Approximate values from a learned model for materials that may not exist (not first-principles results).

Formula; Symmetry; Method; Remark; Result
CsBaSnPd2O7; Pm-3m; ML-r2SCAN; -; bulk modulus 157 GPa
Ba2SrAl2P4; C2/m; ML-r2SCAN+rVV10; -; mean electron mass 0.36 m_e
BrTeCl; Pnma; ML-r2SCAN+rVV10; -; hole mass 1.29 m_e
Hf3Mg4Rh4; I-43m; ML-r2SCAN; -; plasma frequency 2.59 eV
glassy (Al2O3)0.81(B2O3)0.11(K2O)0.08; -; ML-r2SCAN with HSE06's shift; "a learned potential made the glass; this method failed a lab check"; estimated Tauc gap 5.63 eV
PdGe contact to GaN(000-1); -; ML-r2SCAN with HSE06 band edges; this method failed a lab check; electron barrier 1.33 eV
RhBi on 6H-SiC(0001); -; ML-r2SCAN with HSE06 band edges; this method failed a lab check; electron barrier 1.08 eV
glassy (Ga2O3)0.333(ZrO2)0.28(SnO2)0.28(ZnO)0.107; -; ML-r2SCAN+rVV10; a learned potential made the glass; density 5.65 g/cm³